crystal; space group; case; functional; remark; result
silicon carbide; P6_3mc; P replacing Si; an ML model of the study of a defect (r2SCAN, against HSE06's band edges); further charges may be stable; defect's formation energy in mid-gap, under the growth that favours it 0.05 eV
Ni2(SeO3)F2; P3; -; ML-r2SCAN+U and HSE06; -; static dielectric constant 6.7